# Machine-learning estimates

Calculations on a Se-for-I substitution in Be₂O₇I₆ (space group Pnnm, orthorhombic) with ML-r²SCAN+rVV10 with HSE06 band edges (remark: further charges may be stable) yield a transition level ε(1−/0) measured down from the CBM of 1.32 eV. With ML-r2SCAN, we obtain for Ba₁₂Ni₆Sb (space group Im3̄, cubic) an E of 22.4 GPa. With ML-r2SCAN, we obtain for BaSrGaFe6 (space group P-3m1) a ρλ figure of merit along the worst transport axis of 67 ×10⁻¹⁶ Ω m². Calculations on PbBe₃Al₂O₇ (space group P6₃mc, hexagonal) with ML-r2SCAN yield a reflectance R (hν < Eg) of 0.101.